Estimates for ideal, clean interfaces

Calculations on cubic Cu$_{3}$Au(110)/titanium disilicide (021) (Cmcm) with surrogate r2SCAN+rVV10 yield an ideal work of separation (W$_{sep}$) of 3.1 J/m2. Calculations on C2/m Pt3Si(11-1) on I-4 Ni3P(101) with surrogate r2SCAN+rVV10 yield an ideal work of separation (W$_{sep}$) of 3.3 J/m2. With surrogate r2SCAN+rVV10, we obtain for I4/mmm Ca4P2O(101) on I4/mmm Cs2HgO2(101) an ideal work of separation (W$_{sep}$) of 1 J/m2. Calculations on R-3m Bi(0001) on I4/mcm Ni2B(101) with surrogate r2SCAN+rVV10 yield an ideal work of separation (W$_{sep}$) of 1.5 J/m2. With surrogate r2SCAN+rVV10, we obtain for rhombohedral Ti$_{8}$C$_{5}$(01$\bar{1}$2)/half-Heusler LiAlSi(100) (remark: this method failed a lab check: work of separation) an ideal work of separation (W$_{sep}$) of 3.2 J/m2. With surrogate r2SCAN+rVV10, we obtain for tetragonal Ti$_{3}$Ge(101)/tetragonal CdZnTe$_{2}$(100) [zincblende (110)] (remark: this method failed a lab check: work of separation) an ideal work of separation (W$_{sep}$) of 1.7 J/m2. With surrogate r2SCAN+rVV10, we obtain for P4/mmm CoPt(100) on P-3m1 Sb2Te(0001) an ideal work of separation (W$_{sep}$) of 2.3 J/m2. Calculations on orthorhombic Sr$_{3}$Sn$_{2}$O$_{7}$(100)/cubic sodium chloride (110) with surrogate r2SCAN+rVV10 yield an ideal work of separation (W$_{sep}$) of 0.5 J/m2.